Surrogate-model predictions

With ML-predicted HSE06, we obtain for P in place of one Si atom next to a Te_Si substitution in 4H-SiC in P63mc a binding energy (positive if they attract) (P_Si(+1) + Te_Si(+2) → P_Si–Te_Si(+3)) of -0.91 eV. With estimated HSE06, we obtain for a nearest-neighbor pair of a V_Hf vacancy and P replacing a Hf atom in monoclinic HfO2 in P21/c a binding energy (positive if they attract) (P_Hf(-1) + v_Hf(-4) → P_Hf–v_Hf(-5)) of 0.36 eV.